At the ML-DFT (r2SCAN) level, SrCa2B12O21 (#6) (at 300 K) shows an isotopically pure lattice thermal conductivity of 2.78 W/(m K).

At the ML-r2SCAN+rVV10 level, AuAlSe3 (#9) (at 300 K) shows an isotopically pure lattice thermal conductivity of 1.74 W/(m K).

According to ML-DFT (r2SCAN), ZnAlSbTe (#31) (temperature: 300) has a mean lattice thermal conductivity with one isotope of each element at 300 K by the Boltzmann equation in r2SCAN of 15.6 W/(m K).

At the ML-DFT (r2SCAN) level, Be2PbGeAs4 (#82) shows a mean lattice thermal conductivity with one isotope of each element at 300 K by the Boltzmann equation in r2SCAN of 21.0 W/(m K).

At the ML-DFT (r2SCAN) level, Li2CN2 (C2/m) shows a mean lattice thermal conductivity with one isotope of each element at 300 K by the Boltzmann equation in r2SCAN of 10.9 W/(m K).

According to ML-r2SCAN+U, RhNiF6 (#148) (at 300 K) has an isotopically pure lattice thermal conductivity of 10.7 W/(m K).

According to ML-DFT (r2SCAN), Tb3Au3Sb4 (#220) (at 300 K) has an isotopically pure lattice thermal conductivity of 1.40 W/(m K).

At the ML-DFT (r2SCAN) level, Rb2YPoB4F15 (#2) shows a mean lattice thermal conductivity with one isotope of each element at 300 K by the Boltzmann equation in r2SCAN of 0.48 W/(m K).

At the ML-DFT (r2SCAN) level, K3Al2NbV2O12 (Cc) (temperature: 300) shows a mean lattice thermal conductivity with one isotope of each element at 300 K by the Boltzmann equation in r2SCAN of 0.99 W/(m K).

At the ML-r2SCAN+rVV10 level, Cs2PdSe2 (#71) shows a mean lattice thermal conductivity with one isotope of each element at 300 K by the Boltzmann equation in r2SCAN of 2.05 W/(m K).

At the ML-DFT (r2SCAN) level, Y17U3Ta5O46 (#33) (at 300 K) shows an isotopically pure lattice thermal conductivity of 2.70 W/(m K).

According to ML-DFT (r2SCAN), Cu4Si2Bi14Te13S14 (P-1) (at 300 K) has an isotopically pure lattice thermal conductivity of 0.63 W/(m K).

According to ML-DFT (r2SCAN), Zn2SnAs2Se (#119) (temperature: 300) has a mean lattice thermal conductivity with one isotope of each element at 300 K by the Boltzmann equation in r2SCAN of 14.8 W/(m K).

According to ML-DFT (r2SCAN), CdTm2O4 (#62) (at 300 K) has an isotopically pure lattice thermal conductivity of 2.31 W/(m K).

According to ML-r2SCAN+rVV10, Ca2AsI (R-3m) (at 300 K) has an isotopically pure lattice thermal conductivity of 2.43 W/(m K).

According to ML-DFT (r2SCAN), CuBe2GaSe4 (#121) has a mean lattice thermal conductivity with one isotope of each element at 300 K by the Boltzmann equation in r2SCAN of 17.8 W/(m K).

According to ML-DFT (r2SCAN), PrYB6O12 (#30) (at 300 K) has an isotopically pure lattice thermal conductivity of 6.6 W/(m K).

According to ML-r2SCAN+U, Sr2CaMn2V3SnO15 (#9) (at 300 K) has an isotopically pure lattice thermal conductivity of 1.82 W/(m K).

According to ML-DFT (r2SCAN), Tl2Ca2O5 (C2/m) has a mean lattice thermal conductivity with one isotope of each element at 300 K by the Boltzmann equation in r2SCAN of 2.73 W/(m K).

At the ML-r2SCAN+rVV10 level, MgCdGe2P4 (#82) (temperature: 300) shows a mean lattice thermal conductivity with one isotope of each element at 300 K by the Boltzmann equation in r2SCAN of 15.0 W/(m K).

At the ML-r2SCAN+rVV10 level, MgBe2Zn9Te12 (#215) (at 300 K) shows an isotopically pure lattice thermal conductivity of 12.6 W/(m K).

According to ML-DFT (r2SCAN), BAc3N4 (#8) has a mean lattice thermal conductivity with one isotope of each element at 300 K by the Boltzmann equation in r2SCAN of 3.3 W/(m K).

According to ML-r2SCAN+rVV10, BaPtPuS3 (Cmcm) (temperature: 300) has a mean lattice thermal conductivity with one isotope of each element at 300 K by the Boltzmann equation in r2SCAN of 1.85 W/(m K).

According to ML-r2SCAN+rVV10, ZnIn3AsSe4 (P1) has a mean lattice thermal conductivity with one isotope of each element at 300 K by the Boltzmann equation in r2SCAN of 5.0 W/(m K).

At the ML-DFT (r2SCAN) level, AlGaFeRhO6 (#2) shows a mean lattice thermal conductivity with one isotope of each element at 300 K by the Boltzmann equation in r2SCAN of 19.5 W/(m K).

At the ML-DFT (r2SCAN) level, TaZn3Cu3Te5Se2 (P-42m) (temperature: 300) shows a mean lattice thermal conductivity with one isotope of each element at 300 K by the Boltzmann equation in r2SCAN of 4.9 W/(m K).

According to ML-r2SCAN+rVV10, Rb2AgTaSe4 (#70) (at 300 K) has an isotopically pure lattice thermal conductivity of 0.42 W/(m K).

At the ML-DFT (r2SCAN) level, BiSbO4 (I41md) (temperature: 300) shows a mean lattice thermal conductivity with one isotope of each element at 300 K by the Boltzmann equation in r2SCAN of 5.0 W/(m K).

At the ML-r2SCAN+U level, Fe5Nb(PO4)6 (#1) (at 300 K) shows an isotopically pure lattice thermal conductivity of 2.14 W/(m K).

According to ML-DFT (r2SCAN), La3ScS6 (#65) has a mean lattice thermal conductivity with one isotope of each element at 300 K by the Boltzmann equation in r2SCAN of 2.70 W/(m K).

At the ML-r2SCAN+U+rVV10 level, InScCl6 (#5) (at 300 K) shows an isotopically pure lattice thermal conductivity of 1.78 W/(m K).

At the ML-DFT (r2SCAN) level, AgAsS2O8 (#148) (at 300 K) shows an isotopically pure lattice thermal conductivity of 0.97 W/(m K).